Machine-learning estimates, not calculations

crystal, symmetry, case, theory, remark, result
ordered Hf0.5Zr0.5O2, "Pc, No. 7", "Sc at the Hf position complexed with Mn at an interstitial site, an ordered alloy", ML-predicted DFT-HSE06, shallow levels aren't counted, transition level below conduction band (+2/+1) 3.22 eV
zinc-blende SiGe, F-43m, "Sc on Si's site next to a vacancy of Si, an ordered alloy", ML-estimated DFT-HSE06, shallow levels aren't counted, transition level below conduction band (-2/-3) 0.05 eV
cuprite cuprous oxide, -, Ca at the Cu position complexed with Zr at the Cu position, ML-DFT-HSE06, shallow levels aren't counted, transition level below conduction band (+2/+1) 0.89 eV
IGZO, "P2/m, No. 10", "Ti at the Ga position complexed with a native In interstitial, an ordered alloy", surrogate DFT-HSE06, shallow levels aren't counted, transition level below conduction band (+4/+2) 0.87 eV